Estimated by a model fitted to DFT

Crystal  Theory  Remark  Work of separation [J/m²]
Hf$_{3}$AlN(010) [Cmcm]/NbGe$_{2}$(0001) [P6$_{2}$22] interface  estimated r²SCAN+rVV10  -  4.18
Hf$_{2}$Te(100) [C2/m]/In(101) [I4/mmm] interface  estimated r²SCAN+rVV10  -  1.45
HfSi$_{2}$(010) [Cmcm]/CaZrO$_{3}$(010) [Pnma] interface  estimated r²SCAN+rVV10  this method failed a lab check: work of separation  1.57
Hf$_{5}$Al$_{3}$N(10$\bar{1}$0) [P6$_{3}$/mcm]/P$_{2}$O$_{5}$(100) [Pnma] interface  estimated r²SCAN+rVV10  this method failed a lab check: work of separation  0.43
Im-3m Cr(111) on Pm-3m NbO(100)  estimated r²SCAN+rVV10  -  3.62
YRh$_{2}$(110) [Fd$\bar{3}$m]/Ag$_{2}$ZnSnS$_{4}$(001) [I$\bar{4}$2m] interface  estimated r²SCAN+rVV10  this method failed a lab check: work of separation  2.25
Ni$_{3}$C(10$\bar{1}$4) [R$\bar{3}$c]/TaO$_{2}$(110) [P4$_{2}$/mnm] interface  estimated r²SCAN+rVV10  -  2.36
TiRu(110) [Pm$\bar{3}$m]/FePt(001) [P4/mmm] interface  estimated r²SCAN+rVV10  -  4.81
R-3m KPrTe2(10-14) on P63/mmc BaNiO3(11-20)  estimated r²SCAN+rVV10  -  1.2
TiAl(001) [P4/mmm]/InGaO$_{3}$(0001) [P6$_{3}$/mmc] interface  estimated r²SCAN+rVV10  this method failed a lab check: work of separation  3.89
Nb$_{6}$C$_{5}$(11$\bar{1}$) [C2/m]/Tm(0001) [P6$_{3}$/mmc] interface  estimated r²SCAN+rVV10  -  3.71
ZrH$_{2}$(101) [I4/mmm]/Co$_{2}$MnGe(110) [Fm$\bar{3}$m] interface  estimated r²SCAN+rVV10  -  2.77
P-62m CaAgP(10-10) on P21/c GeS2(001)  estimated r²SCAN+rVV10  -  0.69
TaS$_{3}$(10$\bar{2}$) [P2$_{1}$/m]/TaNi$_{3}$(100) [Pmmn] interface  estimated r²SCAN+rVV10  -  2.08
Nb(100) [Im$\bar{3}$m]/CoSn(20$\bar{2}$1) [P6/mmm] interface  estimated r²SCAN+rVV10  -  3.42
YPt$_{3}$(100) [Pm$\bar{3}$m]/Zr(10$\bar{1}$1) [P6$_{3}$/mmc] interface  estimated r²SCAN+rVV10  -  5.61